Machine-learning estimates, not calculations

CuPd(110) coating on Mo2N(100) by surrogate r2SCAN+rVV10 (remark: this method has passed no lab check, and failed one on pairs that react) -> work of separation W_sep 3.27 J/m²
Cmcm VB(010)/I-42d CuBSe2(110) by surrogate r2SCAN+rVV10 (remark: this method failed a lab check: work of separation) -> work of separation W_sep 2.72 J/m²